Rough figures, taken from calculations and perturbed at random

Formula & Symmetry & System & Theory & Remark & Result \\
\hline
HfO2 & P21/c & interstitial Mn atoms, q = +2, monoclinic, unpaired electrons: 3 & approximate HSE06 & If the spin changes on the way, to 5 unpaired electrons, the barrier in r2SCAN could be as low as 2.97 eV; If the spin changes on the way, to 5 unpaired electrons, the barrier in HSE06 could be as low as 2.69 eV & energy barrier for diffusion (excluding formation) (along [1 0 1]) 3.48 eV \\
3C-SiC & - & B on interstitial sites [+3] & approximate HSE06 & - & activation energy for migration (in all three dimensions) 2.92 eV \\
wurtzite GaN & - & one C atom in place of a host N atom and the Li_Ga substitutional defect on neighbouring sites & approximate HSE06 & C_N–Li_Ga can rearrange into a lower defect & binding energy (positive if they attract) (Fermi level at mid-gap) -0.44 eV \\